# ML estimates for materials that may not exist (not first-principles results)

Sc3Si2Ir4Au (No. 166) | ML-r²SCAN | elastic tensor component C13 132 GPa
BaLaGe3 (No. 64) | ML-r²SCAN | elastic tensor component C13 32 GPa
Sc2RhSb16 (No. 160) | ML-r²SCAN | elastic tensor component C13 38 GPa
La3Ti2NiPd12Au (P2/m) | ML-r²SCAN | elastic tensor component C13 96 GPa
MnPF (No. 156) | ML-r²SCAN+rVV10 | elastic tensor component C13 22 GPa
Y2CuPt6 (No. 164) | ML-r²SCAN | elastic tensor component C13 129 GPa
WOF4 (tungsten(VI) oxytetrafluoride) (No. 79) | ML-r²SCAN+rVV10 and r²SCAN | elastic tensor component C13 10 GPa
CaBi2Se4 (Imma) | ML-r²SCAN+rVV10 | elastic tensor component C13 36 GPa
Sc5Mg4In (P4/mmm) | ML-r²SCAN | elastic tensor component C13 50 GPa
Cu2OF2 (No. 70) | ML-r²SCAN | elastic tensor component C13 39 GPa
WMn5Si4 (P4/mmm) | ML-r²SCAN | elastic tensor component C13 145 GPa
TlV5Sn7S15 (P42/mmc) | ML-r²SCAN | elastic tensor component C13 22 GPa